trigonal BaNiO2 (P3_121) was studied in ML-r2SCAN+U+rVV10, where its ΔHf equals -2.00 eV atom⁻¹. The (0001) surface plane of trigonal Mg2Ta2N (P-3m1) was studied in ML-RPBE, where its S adsorption energy (RPBE) equals -1.68 eV. Al (111) bonded to PbO (001) was studied in ML-r2SCAN+rVV10 with HSE06 band edges, where its n-type barrier height equals 0.74 eV. Within ML-r2SCAN with HSE06 band edges, substitutional Mn on the Ge site in orthorhombic silver metagermanate (Ag2GeO3) (P2_12_12_1) (remark: further charges may be stable) is found to have an acceptor ionization energy (-1/0) of 1.29 eV. Within ML-DFT-r2SCAN, nitrogen in molybdenum at 900 K is found to have a grain boundary segregation free energy of -2.07 eV. rhombohedral Y4IrPt2Si (R-3m) was studied in ML-DFT-r2SCAN, where its bulk modulus B0 equals 111 GPa. Within ML-r2SCAN+rVV10, TaAs (001) grown on RuNi (001) (P4/mmm) (remark: this method failed a lab check) is found to have a work of separation (WoS) of 5.51 J/m^2. Zr-doped hcp-Co at 900 K was studied in ML-DFT-r2SCAN, where its grain boundary segregation free energy equals -0.87 eV. Within ML-r2SCAN+rVV10, Al0.88Ge0.12O1.56 glass (remark: a learned potential made the glass) is found to have a density ρ of 3.45 g/cm³. Diffusion of interstitial Zn in tetragonal zinc germanium phosphide (ZnGeP2) (I-42d) (ion charge: 2, path: the easiest) was studied in ML-HSE06 on a learned potential's paths, where its migration barrier equals 0.41 eV. (Mo,Gd)Ox-inserted amorphous SiO2/HfO2 (inserted cations: 75% Mo, 25% Gd) was studied in ML-DFT-r2SCAN (remark: a learned potential made the glass; this method failed a lab check; the HfO2 is largely crystalline), where its Vth change equals -0.271 V. A dilute Sb impurity in fcc silver was studied in ML-DFT-r2SCAN, where its solution enthalpy referenced to the pure solute element equals 0.23 eV. Ta0.52Zr0.37Hf0.11O2.26 glass was studied in ML-r2SCAN+rVV10 (remark: a learned potential made the glass), where its ΔE_form equals -3.32 eV atom⁻¹. rhombohedral LiTl2CrF6 (R-3m) (temp. 300 K) was studied in ML-DFT-r2SCAN, where its isotopically pure κph equals 0.92 W m-1 K-1. the junction between LaAlxSc1−xO3 (x = 0.5) and CaHfO3, (001) orientation, at the in-plane lattice constant of YInO3 was studied in an ML model of a dielectric-dependent hybrid + spin-orbit coupling (remark: this method failed a lab check), where its valence-band edge of LaAl0.5Sc0.5O3 above that of CaHfO3 equals 0.44 eV. Within ML-DFT-r2SCAN, orthorhombic La2CoN3 (Immm) is found to have a plasma energy of 1.98 eV. the Pt3Sn/Si (111) interface, with segregated N was studied in ML-r2SCAN with HSE06 band edges (remark: this method failed a lab check), where its n-type barrier height equals 0.73 eV. The (001) surface plane of tetragonal Ba2CaPt4In3 (P-4m2) was studied in ML-DFT-r2SCAN, where its surface energy σ equals 0.73 J/m^2. Within ML-DFT-HSE06, Ba on K's site in KGd(SeO4)2 (P-3m1) (remark: further charges may be stable) is found to have a transition level ε(0/+1) measured from the VBM of 4.43 eV. Within ML-r2SCAN+rVV10 with HSE06 band edges, a PdCoO2 (01-12) contact to cubic ZnS (110) (remark: this method failed a lab check) is found to have an n-type barrier height of 1.69 eV. Within ML-DFT-HSE06, trigonal In7Hg3SbSe15 (P321) is found to have an optical dielectric constant of 7.35. Within ML-DFT-r2SCAN, the (011) surface plane of orthorhombic Ti2Co2Ga (Immm) is found to have a work function Φ of 4.10 eV. a crystalline AuAgC2/amorphous HfO2 gate stack was studied in ML-DFT-r2SCAN (remark: a learned potential made the glass), where its ideal work of separation with unrelaxed surfaces equals 1.24 J/m^2. Within ML-DFT-HSE06, the (100) surface of NiSb2O4 (P42/mbc) (from the bulk band edges) is found to have an ionization energy of 7.40 eV. Within ML-DFT-r2SCAN, triclinic SrCaUO6 (P1) is found to have a mh of 6.1 m₀. Within ML-DFT-r2SCAN, the (401) surface plane of monoclinic Be5ZrN4 (C2/m) is found to have a work function Φ of 2.69 eV. Within ML-r2SCAN+D3, Ge5Se30Si7Te58 glass (remark: a learned potential made the glass) is found to have an energy of formation per atom of -0.01 eV atom⁻¹. Within ML-DFT-r2SCAN, monoclinic Hf7Cu12As4P7 (Cm) is found to have a bulk modulus B0 of 139 GPa. Within ML-r2SCAN with HSE06 band edges, substitutional Ni on the vanadium site in monoclinic zinc metavanadate (ZnV2O6) (C2/m) (under the most favorable growth conditions for the defect) (remark: further charges may be stable) is found to have a formation energy for EF in the middle of the band gap of 3.62 eV. the ZnF2 (101)/TiPtSn (110) interface was studied in ML-r2SCAN+rVV10 with HSE06 band edges, where its valence-band edge of ZnF2 above that of TiPtSn equals -4.46 eV. Within ML-r2SCAN+rVV10 with HSE06 band edges, a Bi (0001) contact to SbI3 (10-11) (remark: this method failed a lab check) is found to have an n-type barrier height of 0.36 eV. Within ML-r2SCAN+rVV10, cubic Cs4CaCd3Cl12 (Im-3m) is found to have a shear modulus of elasticity of 17.2 GPa.